# Output of a DFT surrogate for known or invented materials

monolayer Bi2Se3 on Ga(010) by ML-r²SCAN+rVV10 → unrelaxed separation energy per unit area 1.00 J m⁻²
(100) Ag2Nb3Ti3Ta18 surface (space group P4mm) by ML-r²SCAN+rVV10 → workfunction 4.02 eV
(001) Rh2GaBiO6 surface (space group C2/c), from the bulk band edges by ML-HSE06 → ionization energy 5.42 eV
AuCrSe2 (space group R-3m), Cr vacancy by ML-HSE06 (remark: further charges may be stable) → (0/-) thermodynamic transition level above the valence band edge 0.39 eV
BZrTaO6 (space group C2) by ML-r2SCAN → estimated energy band gap 3.80 eV
Ga4Dy3Na (space group I4/mmm) by ML-r2SCAN (remark: 4f levels left out) → estimated energy band gap 0.00 eV
Cu3Au(111) on ZnAl2O4(001) (spinel structure) by ML-r²SCAN+rVV10 with HSE06 band edges → electron injection barrier 2.74 eV
Sc4SiSe7 (space group P-3m1), (0001) surface by ML-r2SCAN → hydrogen adsorption energy calculated with the r²SCAN functional 0.35 eV
CuY2Te4 (space group I4/mmm) by ML-HSE06 → estimated energy band gap 0.00 eV
Cu12Zn2Al3La5 (space group Pmmn) by ML-r2SCAN → plasma frequency 2.93 eV
V5CaO7 (space group P21/m) by ML-r²SCAN+U and HSE06 → optical permittivity ε_opt 7.48
amorphous Si54Ga29N17 oxide by ML-r²SCAN with HSE06's shift (remark: a learned potential made the glass; this method failed a lab check) → estimated optical gap E_opt from Tauc extrapolation 5.07 eV